# Properties predicted by machine learning (not calculations)

V6TaSbO20(10-11) (space group P-31m) by ML-r2SCAN+rVV10 → E_vac − E_VBM 8.38 eV
AlSc4LiO8(131) (space group Cmmm) by ML-DFT (r2SCAN) → E_vac − E_VBM 6.10 eV
rutile-type TeO2(110) by ML-DFT (r2SCAN) → E_vac − E_VBM 6.01 eV
BaHg2O3 (space group Immm), (011) surface by ML-DFT (PBEsol) → E_vac − E_VBM 3.89 eV
LaAl3C3 (space group P63/mmc), (20-21) surface by ML-DFT (r2SCAN) → E_vac − E_VBM 3.55 eV
ZrCuBiS4(001) (space group Imma) by ML-r2SCAN+rVV10 → E_vac − E_VBM 5.29 eV
CAsOF7(101) (space group P-1) by ML-DFT (r2SCAN) → E_vac − E_VBM 10.05 eV
AgFeO4Se(101) (space group P-1) by ML-r2SCAN+U → E_vac − E_VBM 5.83 eV
Rb16EuCd7I32(10-1) (space group C2/m) by ML-DFT (r2SCAN) → E_vac − E_VBM 3.58 eV
Li2KRbO2(001) (space group P4/nmm) by ML-DFT (r2SCAN) → E_vac − E_VBM 1.49 eV
ScPTe2O8(100) (space group P2_1/c) by ML-r2SCAN+rVV10 → E_vac − E_VBM 7.30 eV
Al4BaHgO8(100) (space group F-43m) by ML-DFT (r2SCAN) → E_vac − E_VBM 5.26 eV